Learned estimates of DFT results for possibly hypothetical materials (not simulated directly).

Calculations on Ga diffusion via vacancies in Ga4Mg2TmGe2P13 [Pc, no. 7] (ion charge: 2, path: the easiest) with ML-r2SCAN on a learned potential's paths yield an E_mig of 1.5 eV.
With ML-r2SCAN+rVV10 with HSE06 band edges, we obtain for Fm-3m K2O(110) on Pnma CuSbS2(001) a valence band offset of K2O with respect to CuSbS2 of -0.1 eV.
Calculations on a F-site vacancy (V_F) in Au2RbF7 [C2/c, no. 15] with ML-HSE06 (remark: further charges may be stable) yield an E(0/1-) - E_VBM of 3.4 eV.
Calculations on Nd substituting for Ag in tetragonal AgCsO [I4/mmm] with ML-HSE06 (remark: further charges may be stable; 4f levels left out) yield an E(1+/0) - E_VBM of 2.3 eV.
Calculations on a neutral Ca vacancy in Ca3Zn13Ga6Si3B2 [R-3m] (Ca-rich) with ML-r2SCAN yield a defect formation enthalpy ΔH_f of 2.7 eV.
With ML-r2SCAN, we obtain for Ba3MgSi2 [P4/mmm] an unscreened plasma frequency of 2.2 eV.
With an ML model of the study of a defect (r2SCAN, against HSE06's band edges), we obtain for B in an interstitial position (B_i) in MoCu2O4 [Fddd, no. 70] (remark: further charges may be stable) a ΔE_f of the defect at midgap under optimal growth conditions for its formation of 4.7 eV.
Calculations on MgS0.3125Te0.6875/In0.25Al0.625Ga0.125As0.3125Sb0.6875 on GaSb(001) with ML-HSE06 + SOC (remark: this method failed a lab check) yield a conduction band offset of In0.25Al0.625Ga0.125As0.3125Sb0.6875 with respect to MgS0.3125Te0.6875 of -0.3 eV.
With ML-r2SCAN, we obtain for Au2RuFeNb2 [Pmma, no. 51] a bulk modulus B of 179 GPa.
Calculations on IrIn6Te12 [R-3, no. 148] with ML-r2SCAN (remark: without LO-TO splitting) yield a maximum zone-center phonon frequency (no LO-TO splitting) of 184 cm-1.
Calculations on a RhCa2Si(10-2) slab [P-1, no. 2] with ML-r2SCAN yield an E_surf of 0.8 J/m2.
Calculations on a W3Mo3Si2(10-11) slab [R32, no. 155] with an ML model of the study of adsorption in HSE06 (starting from r2SCAN's structures) yield a sulfur adsorption energy calculated with the HSE06 hybrid functional of -2.8 eV.
With an ML model of a dielectric-dependent hybrid + SOC, we obtain for K0.5Ag0.5NbO3/SrSn0.5Ti0.5O3 on KTaO3(001) (remark: this method failed a lab check) a conduction band offset of SrSn0.5Ti0.5O3 with respect to K0.5Ag0.5NbO3 of 1.9 eV.
With ML-r2SCAN+U, we obtain for GeNbMoO6 [P42nm, no. 102] (remark: without LO-TO splitting) a maximum zone-center phonon frequency (no LO-TO splitting) of 812 cm-1.
Calculations on Zn3CuNi4 [R-3m, no. 166] with ML-r2SCAN yield a shear elastic modulus of 65 GPa.
Calculations on Be2ZnS3 [Cc, no. 9] with ML-G0W0 with spin-orbit coupling yield an estimated band gap of 4.7 eV.